Surrogate-model predictions for real and hypothetical materials.

ML-r2SCAN predicts that a-Al₂O₃ with a crystalline Zr₃TaN₄ overlayer, interfacial oxygen 2 nm⁻² (remark: a learned potential made the glass) has a unrelaxed work of separation of 3.2 J/m².
ML-r2SCAN gives a-HfSiO₄ with a Sr₃Be overlayer, interfacial oxygen 4.5 nm⁻² (remark: a learned potential made the glass) a unrelaxed work of separation of 2.5 J/m².
ML-r2SCAN gives a-HfO₂ with a crystalline NbAlC₂ overlayer, interfacial oxygen 7 nm⁻² (remark: a learned potential made the glass) a unrelaxed work of separation of 3.2 J/m².
ML-r2SCAN gives a-Al₂O₃ with a crystalline W₃VN₄ overlayer (remark: a learned potential made the glass) a unrelaxed work of separation of 1.2 J/m².
ML-r2SCAN gives a-ZrO₂ with a Sb₃Pd overlayer (remark: a learned potential made the glass) a unrelaxed work of separation of 0.2 J/m².
ML-r2SCAN predicts that a-Al₂O₃ with a largely disordered RhZr overlayer (remark: a learned potential made the glass) has a unrelaxed work of separation of 3.7 J/m².
ML-r2SCAN gives crystalline TiZrN2 on amorphous Al2O3 (remark: a learned potential made the glass) a unrelaxed work of separation of 1.6 J/m².
ML-r2SCAN predicts that a-ZrO₂ with a crystalline Zr₃WN₄ overlayer, interfacial oxygen 7 nm⁻² (remark: a learned potential made the glass) has a unrelaxed work of separation of 4.9 J/m².
ML-r2SCAN predicts that a-Al₂O₃ with a Ca₃Ir overlayer (remark: a learned potential made the glass) has a unrelaxed work of separation of 2.4 J/m².
ML-r2SCAN gives a-HfO₂ with a SiOs overlayer (remark: a learned potential made the glass) a unrelaxed work of separation of 1.9 J/m².
ML-r2SCAN predicts that a-Al₂O₃ with a Co₃Ti overlayer (remark: a learned potential made the glass) has a unrelaxed work of separation of 2.4 J/m².
ML-r2SCAN gives Ir3Y on amorphous ZrO2 (remark: a learned potential made the glass) a unrelaxed work of separation of 3.2 J/m².
ML-r2SCAN gives crystalline MoScC2 on amorphous HfO2 (remark: a learned potential made the glass) a unrelaxed work of separation of 2.1 J/m².
ML-r2SCAN predicts that crystalline Sb3Hf on amorphous HfSiO4 with 2 O/nm² between them (remark: a learned potential made the glass) has a unrelaxed work of separation of 1.3 J/m².
ML-r2SCAN predicts that a-ZrO₂ with a largely disordered Zr₃Ca overlayer, interfacial oxygen 4.5 nm⁻² (remark: a learned potential made the glass) has a unrelaxed work of separation of 4.0 J/m².
ML-r2SCAN predicts that a-HfO₂ with a Zn₃Ta overlayer, interfacial oxygen 2 nm⁻² (remark: a learned potential made the glass) has a unrelaxed work of separation of 2.2 J/m².
ML-r2SCAN gives a-HfO₂ with a largely disordered Ga₃Ni overlayer (remark: a learned potential made the glass) a unrelaxed work of separation of 0.8 J/m².
ML-r2SCAN gives a-HfSiO₄ with a crystalline Pd₃Al overlayer, interfacial oxygen 4.5 nm⁻² (remark: a learned potential made the glass) a unrelaxed work of separation of 2.1 J/m².
ML-r2SCAN gives a-ZrO₂ with a LuTa overlayer (remark: a learned potential made the glass) a unrelaxed work of separation of 4.3 J/m².
ML-r2SCAN gives a-Al₂O₃ with a crystalline Hf₃WN₄ overlayer, interfacial oxygen 2 nm⁻² (remark: a learned potential made the glass) a unrelaxed work of separation of 3.7 J/m².
ML-r2SCAN predicts that a-Al₂O₃ with a crystalline W₃CaN₄ overlayer (remark: a learned potential made the glass) has a unrelaxed work of separation of 1.6 J/m².
ML-r2SCAN predicts that a-ZrO₂ with a TcW overlayer (remark: a learned potential made the glass) has a unrelaxed work of separation of 3.0 J/m².
ML-r2SCAN predicts that a-Al₂O₃ with a Zr₃Cu overlayer (remark: a learned potential made the glass) has a unrelaxed work of separation of 3.4 J/m².
ML-r2SCAN gives a-SiO₂ with a Mg₃W overlayer (remark: a learned potential made the glass) a unrelaxed work of separation of 1.3 J/m².
ML-r2SCAN gives largely disordered Ta3La on amorphous Al2O3 (remark: a learned potential made the glass) a unrelaxed work of separation of 3.6 J/m².
ML-r2SCAN gives a-ZrO₂ with a Ti₃Co overlayer (remark: a learned potential made the glass) a unrelaxed work of separation of 4.2 J/m².
ML-r2SCAN gives Mg3Hf on amorphous Al2O3 with 7 O/nm² between them (remark: a learned potential made the glass) a unrelaxed work of separation of 2.6 J/m².
ML-r2SCAN gives a-HfSiO₄ with a crystalline Hf₃CaN₄ overlayer (remark: a learned potential made the glass) a unrelaxed work of separation of 1.5 J/m².
ML-r2SCAN predicts that a-HfO₂ with a largely disordered Hf₃Be overlayer, interfacial oxygen 4.5 nm⁻² (remark: a learned potential made the glass) has a unrelaxed work of separation of 3.6 J/m².
ML-r2SCAN predicts that a-HfSiO₄ with a crystalline Ru overlayer, interfacial oxygen 7 nm⁻² (remark: a learned potential made the glass) has a unrelaxed work of separation of 0.7 J/m².
ML-r2SCAN gives a-SiO₂ with a SbTa overlayer (remark: a learned potential made the glass) a unrelaxed work of separation of 0.1 J/m².
ML-r2SCAN gives a-HfSiO₄ with a Pt₃Ta overlayer (remark: a learned potential made the glass) a unrelaxed work of separation of 1.1 J/m².